Machine-learning estimates, not calculations

{"compound": "HfO2", "space_group": "Pca21", "system": "vacancy-mediated Br diffusion, polar orthorhombic, on O's site, paired with a vacancy of O, charge +1", "method": "ML-predicted r2SCAN", "migration energy [eV]": 2.87}